Crystal & Space group & Case & Functional & Result \\
\hline
CaHfSe3 & Pnma & - & ML-r2SCAN+rVV10 & hole effective mass m_p* 0.5 m0 \\
YBaF₅ & P3̄m1 & - & ML-r2SCAN meta-GGA & formation energy from the elements -3.9 eV/atom \\
ordered Hg₀.₂Cd₀.₈O & R3̄m & - & ML-HSE06 hybrid DFT & predicted VBM–CBM gap 0.6 eV \\
Nb₆RbS₈ & P3̄ & neutral sulfur vacancy (VS), S-rich chemical potentials & ML-r2SCAN meta-GGA & energy of formation 3.8 eV \\